Neural-network predictions for known or invented materials (not calculations).

non-crystalline arsenic-antimony-selenium (14 at.% As, 76 at.% Sb and 10 at.% Se) by an ML model of a learned potential -> ρ 5.79 g/cc
non-crystalline Sr14.8Si14.4Al10.8O59.9 by an ML model of a learned potential -> ρ 3.33 g/cc
non-crystalline germanium-sulfur (24 at.% Ge and 76 at.% S) by an ML model of a learned potential -> ρ 2.27 g/cc
amorphous Ge49Si13Se19Te19 by an ML model of a learned potential -> ρ 4.62 g/cc
non-crystalline Sc24.3Al10.6Si4.3O60.9 by an ML model of a learned potential -> ρ 3.47 g/cc
amorphous Ge18S41Se41 by an ML model of a learned potential -> ρ 3.13 g/cc
non-crystalline Si14.7Mg13.5Sc11.5O60.2 by an ML model of a learned potential -> ρ 3.00 g/cc
non-crystalline Al33.5Sr4.4Si2.4O59.6 by an ML model of a learned potential -> ρ 3.08 g/cc
non-crystalline Si32.8Al1.7O60.3N5.2 by an ML model of a learned potential -> ρ 2.30 g/cc
amorphous Si26Sb24Se50 by an ML model of a learned potential -> ρ 3.94 g/cc
amorphous Sc56Mg20Si15Ti9 oxide by an ML model of a learned potential -> ρ 3.50 g/cc
non-crystalline Si33.1Al2.1O55.7N9.1 by an ML model of a learned potential -> ρ 2.37 g/cc
non-crystalline gallium-arsenic-tellurium-selenium (11 at.% Ga, 3 at.% As, 72 at.% Te and 14 at.% Se) by an ML model of a learned potential -> ρ 5.45 g/cc
non-crystalline gallium-germanium-selenium (47 at.% Ga, 12 at.% Ge and 41 at.% Se) by an ML model of a learned potential -> ρ 4.67 g/cc
non-crystalline cesium-silicon-antimony-selenium (7 at.% Cs, 6 at.% Si, 30 at.% Sb and 57 at.% Se) by an ML model of a learned potential -> ρ 4.77 g/cc
non-crystalline Si27Sr5.5Mg4O63.5 by an ML model of a learned potential -> ρ 2.65 g/cc
amorphous Si28Te58S14 by an ML model of a learned potential -> ρ 3.94 g/cc
non-crystalline Ga27.9Sc11.1Y5.3O34N21.7 by an ML model of a learned potential -> ρ 4.44 g/cc
non-crystalline Al13.3La12.6Ta10.1O64 by an ML model of a learned potential -> ρ 5.94 g/cc
non-crystalline Si18.6Ti11.7Y8.5O36.7N24.5 by an ML model of a learned potential -> ρ 3.82 g/cc
non-crystalline germanium-antimony-tellurium-selenium (8 at.% Ge, 7 at.% Sb, 48 at.% Te and 37 at.% Se) by an ML model of a learned potential -> ρ 5.13 g/cc
non-crystalline germanium-arsenic-antimony-tellurium-selenium (7 at.% Ge, 18 at.% As, 20 at.% Sb, 6 at.% Te and 49 at.% Se) by an ML model of a learned potential -> ρ 4.76 g/cc
amorphous Al65Si19La16 oxide by an ML model of a learned potential -> ρ 3.47 g/cc
a-AlSiSrON (24.2 at.% Al, 11.7 at.% Si, 4.4 at.% Sr, 50.7 at.% O and 8.9 at.% N) by an ML model of a learned potential -> ρ 3.00 g/cc
non-crystalline Si27.2Mg12.8Ti1.2O37N21.7 by an ML model of a learned potential -> ρ 2.74 g/cc
non-crystalline germanium-arsenic-tellurium-selenium (16 at.% Ge, 27 at.% As, 10 at.% Te and 47 at.% Se) by an ML model of a learned potential -> ρ 4.34 g/cc
non-crystalline Si27.5Sr8.7O63.8 by an ML model of a learned potential -> ρ 2.80 g/cc
non-crystalline silicon-antimony-tellurium-selenium (7 at.% Si, 14 at.% Sb, 70 at.% Te and 9 at.% Se) by an ML model of a learned potential -> ρ 5.48 g/cc
non-crystalline silicon-tellurium-selenium (12 at.% Si, 64 at.% Te and 24 at.% Se) by an ML model of a learned potential -> ρ 4.89 g/cc
non-crystalline silicon-arsenic-antimony-tellurium (9 at.% Si, 19 at.% As, 40 at.% Sb and 32 at.% Te) by an ML model of a learned potential -> ρ 5.55 g/cc
amorphous Si67Sc25La8 oxide by an ML model of a learned potential -> ρ 2.89 g/cc
non-crystalline germanium-arsenic-selenium (19 at.% Ge, 11 at.% As and 70 at.% Se) by an ML model of a learned potential -> ρ 3.98 g/cc